# ML estimates for real and hypothetical materials (not calculations)

According to ML-DFT-r2SCAN, amorphous Fe-Co-Zr-B (19 at.% Co, 13 at.% Zr and 7 at.% B, balance Fe) (remark: a learned potential made the glass) has a density of 7.57 g/cm³.
At the ML model of a dielectric-dependent hybrid + SOC level, the junction between SrTi0.75Sn0.25O3 and Na0.5K0.5TaO3 (substrate: NdGaO3(001)) (remark: this method failed a lab check) shows a hole barrier from the first layer into the second of 0.20 eV.
At the ML-DFT-r2SCAN level, neutral Vac_{Ho} in HoGd3O6 (R-3, rhombohedral) (under holmium-rich conditions) shows a defect formation energy of 14.21 eV.
At the ML-r2SCAN+rVV10 with HSE06 band edges level, the RbSmO2(10-14) (R-3m)/YScO3(100) (Pnma) heterojunction (remark: 4f levels left out) shows a valence offset (film less substrate) of 0.55 eV.
According to ML-r2SCAN with HSE06's shift, amorphous Nb65Mg35 oxynitride with 32% N (remark: a learned potential made the glass; this method failed a lab check) has a predicted Tauc gap of 3.33 eV.
According to ML-r2SCAN+rVV10, the Al3Sc(111)/Sr2TiO4(001) interface (remark: this method failed a lab check) has a work of separation of 1.12 J/m².
According to ML-DFT-r2SCAN, CuBiCl4 (I41/a, tetragonal) has an energy of formation of -0.95 eV per atom.
According to ML-DFT-HSE06, Al on Sn's site in BaSnF6 (R-3) (remark: further charges may be stable) has a transition level above valence band (0/-1) of 1.95 eV.
According to ML-r2SCAN+rVV10, CuAl2(211) (I4/mcm)/Ag2ZnSnS4(110) (I-42m), fit 2 (remark: this method failed a lab check) has a work of separation of 1.41 J/m².
At the ML-DFT-r2SCAN level, FYMo2Si2C (Cm, monoclinic) shows a shear modulus of 82 GPa.
At the ML-r2SCAN with HSE06 band edges level, Vac_{Ti} in titanium orthosilicate (I41/a, tetragonal) (remark: further charges may be stable) shows a transition level above valence band (+1/0) of 1.38 eV.
According to ML-r2SCAN+rVV10 with HSE06 band edges, Fm-3m Li2O(111) on I-42d CuGaSe2(103), fit 2 has a valence offset (film less substrate) of -1.21 eV.
According to ML-r2SCAN with HSE06 band edges, Sb_{S} in ordered Mg0.25Zn0.75S (P-43m, cubic) (remark: further charges may be stable) has a transition level above valence band (0/-1) of 1.72 eV.
According to ML-r2SCAN+rVV10, AlAg5Te6 (C2/m, monoclinic) has a plasma frequency of 3.66 eV.
According to ML-r2SCAN with HSE06 band edges, Gd deposited on SiGe(110) (remark: this method failed a lab check; 4f levels left out) has an electron barrier of 0.60 eV.
According to ML-DFT-r2SCAN, neutral Vac_{O} in strontium stannate (Pnma, orthorhombic) (under oxygen-rich conditions) has a defect formation energy of 4.70 eV.